Estimates, from a fitted model

Columns: ML-estimated thermal expansion coefficient [10⁻⁶/K]; ML-estimated Debye θ [kelvins]; ML-estimated volume modulus [gigapascals]; ML-estimated Young's modulus [gigapascals]; ML-estimated room-temperature thermal conductivity [W/(m K)]
CaMnS3 15 339 58 72 1.8
PbAl2As2O7 7.2 309 53 64 1.8
Cs0.15Li0.85F (Fm-3m) 35 438 46.6 68 2.3
Na3VH14O11 25 408 25.7 34 1.5
Sc2Ge2O7 3.9 564 159 190 7.2
ErCuSb2 15 210 75 74 21
CaCu3Ti3.74Fe0.26O12 9 629 215 260 3.2
Sr3N2 16 292 61 69 2.4